Rough figures, taken from calculations and perturbed at random

## monoclinic HfO2 (P2_1/c, no. 14), Ca substituting for Hf paired with H in an interstitial position
approximate HSE06 results
complex binding energy (isolated defects minus complex) for Ca_Hf^{-2} + H_i^{+1} → (Ca_Hf-H_i)^{-1}: 1.16 eV

## low quartz (O2Si), Hf substituting for Si paired with Li in an interstitial position
approximate HSE06 results
remark: the host may rearrange around Hf_Si–Li_i(-1); the host may rearrange around Li_i(-1)
complex binding energy (isolated defects minus complex) for Hf_Si^{0} + Li_i^{-1} → (Hf_Si-Li_i)^{-1}: 1.36 eV